Surrogate-model predictions

## 2H-MoS2 (space group P63/mmc), Se on S's site next to interstitial S
ML-HSE06 results
defect-pair binding energy for Se_S(0) + S_i(0) → Se_S–S_i(0): 0 eV

## monoclinic HfO2, N_O substitutional defect adjacent to the Re-on-Hf substitution
estimated HSE06 results
fixed-charge binding energy for N_O(+3) + Re_Hf(+3) → N_O–Re_Hf(+6): -1.55 eV

## zinc-blende ZnS, complex of Re in place of one Zn atom and a Na interstitial
ML-predicted HSE06 results
remark: shallow levels aren't counted
(+2/+1) level measured from the valence band maximum: 1.82 eV

## wurtzite AlN, C on Al's site next to Y on Al's site
surrogate HSE06 results
remark: shallow levels aren't counted
0/-1 level, VBM-referenced: 4.02 eV

## Si-I, O atom at an interstitial site beside a Cr atom at an interstitial site
ML-estimated HSE06 results
remark: shallow levels aren't counted
+1/0 charge-state transition energy above the VBM: 1.13 eV

## C (space group Fd-3m), Zn on interstitial sites, q = +2, diamond-cubic
estimated r2SCAN results
kinetic barrier to long-range diffusion: 1.23 eV

## alpha-Al2O3 (space group R-3c), interstitial K next to interstitial Mn
ML-HSE06 results
remark: shallow levels aren't counted
+3/+2 level, VBM-referenced: 2.99 eV

## cubic BAs, 1NN complex of a single Si atom replacing As with La at a site normally held by B
ML-predicted HSE06 results
neutral binding energy: 0.38 eV

## 4H-SiC, aluminum replacing a silicon atom next to a manganese interstitial
ML-HSE06 results
remark: shallow levels aren't counted
transition level above valence band (0/-1): 2.63 eV

## α-quartz SiO2 (space group P3221), interstitial Na next to interstitial Na
ML-estimated HSE06 results
remark: shallow levels aren't counted
charge transition level (+2/0) below the conduction band minimum: 2.65 eV

## ZnTe (space group F-43m), Zr migration by the vacancy mechanism, zinc-blende, on Zn's site, paired with a vacancy of Zn, charge 0
ML-estimated r2SCAN results
hopping barrier for long-range diffusion: 1.39 eV

## β-Ga2O3 (space group C2/m), complex of a W_Ga substitution and a V_O vacancy
surrogate HSE06 results
remark: shallow levels aren't counted
transition level above valence band (+4/+3): 1.78 eV